Approximate values: calculated results with some random noise added.

In the case of an oxygen vacancy paired with scandium incorporated on the hafnium sublattice in monoclinic ordered Hf0.5Zr0.5O2 (Pc, modeled as an ordered alloy), the (−/0) CTL above the VBM from approximate PBE0 is about 4.53 eV.
Within the approximate HSE approximation, the binding energy Eb (neutral pair from neutral constituents, isolated defects minus complex) for interstitial C next to interstitial N in 4H-SiC (P63mc) (remark: N_i can rearrange into a lower defect) takes the value about 3.3 eV.
The approximate HSE data give the binding energy Eb (p-type limit, EF = Ev, isolated defects minus complex) for C on P's site next to interstitial H in zinc-blende InP (F-43m) as about 1.46 eV.
Based on approximate HSE06 + SOC, the segregation energy E_seg from the bulk for the In_Si defect coordinated to 2 Ge and 2 Si at site 1 in plane 3 of Si0.5Ge0.5/a-Ti0.62(Si,Ge)0.38 junction sample 1 is estimated at -0.63 eV.
Entry for hydrogen in an interstitial position paired with carbon incorporated on the oxygen sublattice in monoclinic ZrO2: approximate HSE binding energy Eb (C(O) (q = 0) + H(i) (q = +1) ⇌ (C(O)–H(i)) (q = +1), isolated defects minus complex) = about 1.71 eV.
The entry for Se for Si in plane 3 (site 1, with 1 Ge and 3 Si as neighbours) at a contact of amorphous Ti0.50(Si,Ge)0.50 on Si0.5Ge0.5, wide sample 3 records the approximate r2SCAN (VASP, relaxed) change in electron Schottky barrier height as -0.3 eV.
In the case of a crystalline W3Ru gate on a-Al2O3 (remark: a learned potential made the glass), the work of separation W_sep without relaxation from approximate r²SCAN is 1.8 J m-2.
Approximate r²SCAN puts the energy of the highest-lying transition state in which the impurity atom moves for vacancy-assisted diffusion of substitutional hafnium on aluminum sites in monoclinic Al2O3 (C2/m, θ-phase, charge state -2) at 1.72 eV.
The approximate r2SCAN with HSE06 band edges number for the ΦBp of the NiGe/BeTe (110) interface (remark: this method failed a lab check: a barrier's change between two contacts on one III–V crystal; this method failed a lab check: a barrier's change between two nitrides or other such compounds on Si or Ge) is about 1.0 eV.
If you need the change in electron Schottky barrier height for the Ga_Si defect coordinated to 1 Ge and 3 Si at site 1 in plane 3 of Si0.5Ge0.5/a-Ti0.33(Si,Ge)0.67 junction sample 3, approximate r2SCAN (VASP, unrelaxed, k points: 6) gives about 0.7 eV.
